compound; symmetry; case; theory; defect formation enthalpy ΔHf [eV]
Tl2Mo3Se4; P-1; neutral Se vacancy, Se-rich; ML-r2SCAN meta-GGA; 2.83
CuPdVO6 (copper palladium vanadium oxide); P4_2nm; neutral missing oxygen atom, O-rich growth conditions; ML-r2SCAN meta-GGA; 0.41
Ba3BSbN2; Pm-3m; neutral missing nitrogen atom, N-rich growth conditions; ML-r²SCAN+rVV10; 3.38
HfTi5Ni3 intermetallic; Imma; neutral missing nickel atom, Ni-rich growth conditions; ML-r2SCAN meta-GGA; 2.23
ordered Sc0.25Ga0.75N; P3m1; neutral missing nitrogen atom, N-rich growth conditions; ML-r2SCAN meta-GGA; 3.12
Rb3Cd4 intermetallic; Cmcm; neutral missing cadmium atom, Cd-rich growth conditions; ML-r²SCAN+rVV10; 0.42
NaSr3Al7C7; P-1; neutral Al vacancy, Al-rich; ML-r2SCAN meta-GGA; 3.86
Ba2Ti7O16 (barium titanium oxide); R-3; neutral missing titanium atom, Ti-rich growth conditions; ML-r2SCAN meta-GGA; 12.88
Re2O4Cl5; P1; neutral missing rhenium atom, Re-rich growth conditions; ML-r2SCAN meta-GGA; 6.21
W2CuPt3 intermetallic; Cm; neutral missing copper atom, Cu-rich growth conditions; ML-r2SCAN meta-GGA; 1.38
LaIrGa intermetallic; P-62m; neutral missing lanthanum atom, La-rich growth conditions; ML-r2SCAN meta-GGA; 3.48
ordered HgTe0.875Se0.125; F-43m; neutral missing tellurium atom, Te-rich growth conditions; ML-r²SCAN+rVV10; 1.43
Be12Te9SeS2; P2221; neutral Be vacancy, Be-rich; ML-r²SCAN+rVV10; 2.20
Fe2CdSnTeSe3; Cm; neutral missing selenium atom, Se-rich growth conditions; ML-r²SCAN+rVV10; 2.70
Ti2O (titanium oxide); Pmmn; neutral missing oxygen atom, O-rich growth conditions; ML-r2SCAN meta-GGA; 5.98
Ti3ZnO; Cmcm; neutral O vacancy, O-rich; ML-r2SCAN meta-GGA; 6.36
Bi8Te3As4Se9S6; P2_1; neutral missing bismuth atom, Bi-rich growth conditions; ML-r²SCAN+rVV10; 2.10
Tb2Ir2Au intermetallic; C2/c; neutral missing terbium atom, Tb-rich growth conditions; ML-r2SCAN meta-GGA; 3.97
Li2AlHfN3 (lithium aluminum hafnium nitride); P-1; neutral missing nitrogen atom, N-rich growth conditions; ML-r2SCAN meta-GGA; 4.63
LiPbAs3O9; P-1; neutral As vacancy, As-rich; ML-r2SCAN meta-GGA; 6.62
RuAsO4; C2/m; neutral missing oxygen atom, O-rich growth conditions; ML-r2SCAN meta-GGA; 2.83
NdCrAsO; Pmmm; neutral missing oxygen atom, O-rich growth conditions; ML-r2SCAN meta-GGA; 5.71
Sr2CaGa4 intermetallic; Immm; neutral missing calcium atom, Ca-rich growth conditions; ML-r2SCAN meta-GGA; 2.63
Ba2SrC6O6N6; R-3; neutral missing oxygen atom, O-rich growth conditions; ML-r2SCAN meta-GGA; 4.74
NaDyGeO4; Pnma; neutral O vacancy, O-rich; ML-r2SCAN meta-GGA; 4.11
Be2(BO3)(OH); C2; neutral missing oxygen atom, O-rich growth conditions; ML-r²SCAN+rVV10; 5.68
SrFe2As2 (strontium iron arsenide); I4/mmm; neutral missing strontium atom, Sr-rich growth conditions; ML-r2SCAN meta-GGA; 3.08
Po2Te; P-3m1; neutral Te vacancy, Te-rich; ML-r2SCAN meta-GGA; 0.97
Fe4Co8GaGe3; R-3m; neutral Ge vacancy, Ge-rich; ML-r2SCAN meta-GGA; 2.14
Hf3PdO2(AsO4)4; Cm; neutral O vacancy, O-rich; ML-r2SCAN meta-GGA; 1.58
Ni2CuTaAl2; P-3m1; neutral Cu vacancy, Cu-rich; ML-r2SCAN meta-GGA; 0.83
Li3FeO4; I-43m; neutral O vacancy, O-rich; ML-r²SCAN+U+rVV10; 1.72